Rough figures, taken from calculations and perturbed at random

Within approximate HSE06, a nitrogen–hydrogen defect pair (N<sub>O</sub>–H<sub>i</sub>) in monoclinic HfO<sub>2</sub> in P2<sub>1</sub>/c, No. 14 is found to have a (2+/0) charge transition level below the CBM of 3.5 eV.